BeGeO3 in R-3c, #167, (01-12) surface plane
functional: ML-r2SCAN
E_surf: 1.2 J/m^2

BaLaNbO5 (barium lanthanum niobium oxide) in P6_3/mmc, #194, (10-10) surface plane, from the bulk band edges
functional: ML-HSE06
ionization potential (IP): 5.6 eV

Ga7Se10 (gallium selenide) in R32, #155
functional: ML-r2SCAN+rVV10
hole effective mass: 5 m_e

ZrBa2SiP4 in I-4, #82, point defect Ge(P)
functional: ML-HSE06
remark: further charges may be stable
(0/-) charge transition level above the VBM: 0.8 eV

crystalline TiVN2 electrode on a-ZrO2, with 7 O/nm² at the interface
functional: ML-r2SCAN
remark: a learned potential made the glass; this method failed a lab check
Φm,eff: 5.0 eV

Mg2SnBr6 (magnesium tin bromide) in P-31m, #162, (0001) surface plane, from the bulk band edges
functional: ML-HSE06
ionization potential (IP): 6.6 eV

Ba2GeO4 in P21/c, P on O's site
functional: ML-HSE06
remark: further charges may be stable
(0/-) charge transition level above the VBM: 3.2 eV

MnTe (manganese telluride) in Fm-3m, #225, (110) surface plane, from the bulk band edges
functional: ML-r2SCAN+rVV10
ionization potential (IP): 4.7 eV

NaCu3VS4 (sodium copper vanadium sulfide) in P-43m, #215
functional: ML-r2SCAN
predicted energy band gap: 0.0 eV

Ag3Ca2AsO6 in C2/m, #12
functional: ML-r2SCAN
hole effective mass: 1.4 m_e

hexagonal NbAu2(10-10) on rhombohedral LaAlO3(10-14)
functional: ML-r2SCAN+rVV10 with HSE06 band edges
remark: this method failed a lab check
φBn: 1.0 eV

MgGdGeB6 in Pbam, #55
functional: ML-r2SCAN
predicted energy band gap: 0.0 eV